Estimates, from a fitted model

Columns: ML-estimated highest phonon frequency [cm^-1]; ML-estimated volume per atom [Å³]; ML-estimated Young's modulus [GPa]; ML-estimated total thermal conductivity [W/(m K)]; ML-estimated bulk modulus [gigapascals]
CaZr0.99Ti0.01F6: 628, 18.69, 64, 4.51, 38.5
LaNi4Sb12: 226, 23.0, 121, 10.8, 86
Pb2CaMoO6: 845, 15.13, 78, 1.41, 61
Li(NH3)Br: 2628, 12.71, 28.6, 1.43, 17.9
Si0.15Sn0.88Se: 337, 27.0, 37.6, 0.71, 31.0
K3Sb2Br9 (P-3m1): 215, 36.1, 17.3, 0.419, 13.6
Mn0.05Mg0.95O: 487, 9.46, 288, 16.7, 165
K7Nb3F22: 644, 15.30, 36.0, 1.43, 24.3
Ba3CaV2O9: 894, 15.64, 108, 2.19, 80
palladium pernitride (PdN2): 1139, 10.27, 191, 60, 127
PrCr3(BO3)4: 1313, 9.86, 201, 6.1, 180
Mn3Ga2Cu3Sn3S15: 382, 19.93, 70, 1.56, 66
K4HgN2: 563, 27.0, 30.5, 1.88, 26.5
ScC2Au: 1424, 13.40, 135, 21.5, 130
Ba2SrWS6: 468, 26.4, 48.1, 0.79, 47.0
Cs0.99K0.01Cl: 107, 35.6, 23.5, 0.85, 18.0
Cs2PdS2: 349, 29.7, 36.5, 1.21, 32.6
InSeCl: 271, 27.4, 31.6, 1.85, 23.7
AsH5: 2491, 12.83, 10.4, 3.50, 5.0
Mg2.91Cd0.09Ag2: 260, 19.43, 66, 69, 59
NaCoC2: 1541, 13.40, 96, 11.8, 68
CeFe4Co3O12 (Im-3): 663, 10.33, 207, 6.0, 192
GaAgCr2O8: 935, 13.28, 70, 1.79, 63